Estimates for ideal, clean interfaces

{"compound": "KHgF3(100) [Pm-3m] on top of ZrO2(100) [Pca21]", "method": "estimated r2SCAN+rVV10", "work of separation [J/m²]": 1.8}
{"compound": "LiPb(11-20) [R-3m] on top of Ni(100) [Fm-3m]", "method": "estimated r2SCAN+rVV10", "work of separation [J/m²]": 2.5}
{"compound": "Pt2Si(112) [I4/mmm] on top of LiO(10-10) [P63/mmc]", "method": "estimated r2SCAN+rVV10", "remark": "this method failed a lab check: work of separation", "work of separation [J/m²]": 0.7}
{"compound": "NiS(11-20) [R3m] on top of SnS2(0001) [P-3m1]", "method": "estimated r2SCAN+rVV10", "remark": "this method failed a lab check: work of separation", "work of separation [J/m²]": 0.3}
{"compound": "Bi2Te3(0001) [R-3m] on top of Ge2ON2(110) [Cmc21]", "method": "estimated r2SCAN+rVV10", "work of separation [J/m²]": 0.4}
{"compound": "Na(110) [Im-3m] on top of CuAlS2(110) [I-42d]", "method": "estimated r2SCAN+rVV10", "remark": "this method failed a lab check: work of separation", "work of separation [J/m²]": 0.8}
{"compound": "V3S(100) [I-42m] on top of NbPd3(101) [I4/mmm]", "method": "estimated r2SCAN+rVV10", "work of separation [J/m²]": 4.3}
{"compound": "AgScSe2(10-12) [P-3m1] on top of ZnSiN2(100) [Pna21]", "method": "estimated r2SCAN+rVV10", "work of separation [J/m²]": 1}
{"compound": "Ba3SnO(110) [Pm-3m] on top of Sr3BiN(110) [Pm-3m]", "method": "estimated r2SCAN+rVV10", "remark": "this method failed a lab check: work of separation", "work of separation [J/m²]": 1.4}
{"compound": "P63/mcm Zr5Al3C(10-10) on Fm-3m Ni(110)", "method": "estimated r2SCAN+rVV10", "work of separation [J/m²]": 4.2}
{"compound": "MnIr(110) [P4/mmm] on top of PtS2(0001) [P-3m1]", "method": "estimated r2SCAN+rVV10", "remark": "this method failed a lab check: work of separation", "work of separation [J/m²]": 1.9}
{"compound": "Pt2Ge(10-10) [P-62m] on top of Pt2Ge3(201) [Pnma]", "method": "estimated r2SCAN+rVV10", "work of separation [J/m²]": 2.9}